ordered Sr0.25Ca0.75Sn2 (R3m, #160)
functional: ML-r²SCAN
smallest eigenvalue of the unscreened plasma frequency tensor: 3.44 eV